These calculated values have been blurred a little, so none is exact.

The short answer is that the approximate DFT-r2SCAN upper bound on the 3D migration barrier for Sb_i diffusion in aluminum nitride (q=-1) (remark: r2SCAN's barrier changed by +0.52 eV from the smaller supercell to the larger, so it may not be converged in the cell's size) is 2.04 eV.
[approximate DFT-r2SCAN] The upper bound on the 3D migration barrier for the Sb–vacancy pair moving on the Si sublattice in 4H-silicon carbide (q=-2, unpaired electrons: 1) is about 3.48 eV.
The approximate DFT-r2SCAN upper bound on the 3D migration barrier for In migration by the interstitial mechanism in HfSiO4 (I41/amd, zircon-type, charge +1) is about 2.03 eV.
Approximate DFT-r2SCAN upper bound on the 3D migration barrier for Al_i diffusion in α-quartz germania (q=+3): 1.44 eV.
Our approximate DFT-r2SCAN estimate of the upper bound on the 3D migration barrier for the Sb–vacancy pair moving on the Si sublattice in 4H-silicon carbide (q=-2, unpaired electrons: 1) is 4.14 eV.
For Cu migration by the interstitial mechanism in HfZrO4 (Pc, ordered ferroelectric, charge +2, unpaired electrons: 1), the upper-bound migration energy Em parallel to the (0 1 0) plane at the approximate DFT-r2SCAN level of theory is about 2.5 eV.
Turning to Ca_i diffusion in ordered crystalline IGZO (q=+2), the approximate DFT-r2SCAN upper bound on the 3D migration barrier amounts to 2.1 eV.
The short answer is that the approximate DFT-r2SCAN upper-bound migration energy Em parallel to the (0 0 1) plane for H_i diffusion in ordered crystalline IGZO (q=+1) is 0.3 eV.
Approximate DFT-r2SCAN predicts the upper bound on the 3D migration barrier for Si_i diffusion in rutile germania (q=+4) to be 1.87 eV.
Going by approximate DFT-r2SCAN, the upper bound on the 3D migration barrier for Al_i diffusion in α-quartz silica (q=+3) should be about 2.0 eV.
